Machine-learning estimates for real and hypothetical materials (not simulated directly)

KCaSb (P4/nmm, #129) by ML-r²SCAN -> bulk modulus 21 GPa
Cs2Ca2TeO6 (I-43d, #220) by ML-PBEsol -> bulk modulus 66 GPa
YCu5 (P6/mmm, #191) by ML-r²SCAN -> bulk modulus 123 GPa
Ca3Ga2Sn4 (R-3m, #166) by ML-r²SCAN -> bulk modulus 44 GPa